Surrogate-model predictions for materials that may not exist (not first-principles results).

Compound & Method & Remark & Interfacial cleavage energy [J/m²] \\
\hline
Ca(001) bonded to YVO4(100) & ML-r2SCAN+rVV10 & this method failed a lab check & 1.40 \\
RuAl(110) on Y2O3(110) (bixbyite structure) & ML-r2SCAN+rVV10 & this method failed a lab check & 1.39 \\
CuZn(110) bonded to TaSi2(0001) & ML-r2SCAN+rVV10 & this method failed a lab check & 3.31 \\
Hf(0001) bonded to YAlO3(100) & ML-r2SCAN+rVV10 & this method failed a lab check & 2.14 \\
CuAu(101) bonded to Ti-ended TiB2(0001) & ML-r2SCAN+rVV10 & this method failed a lab check & 4.26 \\
Ga(010) on Li3PO4(010) (lithiophosphate structure) & ML-r2SCAN+rVV10 & this method failed a lab check & 0.34 \\
Ag(001) on Pd2Si(0001) (Fe2P structure) & ML-r2SCAN+rVV10 & this method failed a lab check & 2.27 \\
Ir(001) on VN(001) (rock salt structure) & ML-r2SCAN+rVV10 & this method failed a lab check & 3.14 \\
Y(0001) bonded to CaF2(110) & ML-r2SCAN+rVV10 & this method failed a lab check & 0.87 \\
Sb(0001) on Y-ended YB2(11−21) (aluminium diboride structure) & ML-r2SCAN+rVV10 & this method failed a lab check & 1.42 \\
CuAu(101) bonded to PtCoO2(01−12) & ML-r2SCAN+rVV10 & this method failed a lab check & 1.87 \\
CuAu(101) bonded to ZrN(001) & ML-r2SCAN+rVV10 & this method failed a lab check & 2.35 \\
Ru(0001) bonded to LiNbO3(11−20) & ML-r2SCAN+rVV10 & this method failed a lab check & 1.63 \\
Ag(111) bonded to WC-ended W2C(110) & ML-r2SCAN+rVV10 & this method failed a lab check & 2.45 \\
Al(001) bonded to W2B(101) & ML-r2SCAN+rVV10 & this method failed a lab check & 4.05 \\
TiN(001) on YVO4(100) (zircon structure) & ML-r2SCAN+rVV10 & this method failed a lab check & 0.93 \\
Re(0001) bonded to KCl(001) & ML-r2SCAN+rVV10 & this method failed a lab check & 0.43 \\
TiAl(101) bonded to HfSiO4(100) & ML-r2SCAN+rVV10 & this method failed a lab check & 1.21 \\
RuAl(110) bonded to Nb2O5(111) & ML-r2SCAN+rVV10 & this method failed a lab check & 1.38 \\
Li(110) bonded to Ti-ended Ti3AlC2(0001) & ML-r2SCAN+rVV10 & this method failed a lab check & 2.08 \\
Pb(001) on IrO2(101) (rutile structure) & ML-r2SCAN+rVV10 & this method failed a lab check & 1.62 \\
TiAl(101) on RuO2(110) (rutile structure) & ML-r2SCAN+rVV10 & this method failed a lab check & 4.76 \\
Pd(111) on NiSi(210) (MnP structure) & ML-r2SCAN+rVV10 & this method failed a lab check & 3.96 \\
Ba(110) bonded to Nb-ended NbB2(0001) & ML-r2SCAN+rVV10 & this method failed a lab check & 1.98 \\